Formula; Symmetry; Functional; Remark; Result
rhombohedral La8ZrN6; R-3; ML-DFT (r2SCAN); probably metallic, and in good metals electrons carry most of the heat; amorphous limit of the lattice thermal conductivity 0.561 W m⁻¹ K⁻¹
monoclinic C7H8O5; C2/c; ML-DFT (r2SCAN); -; elastic constant C33 27 GPa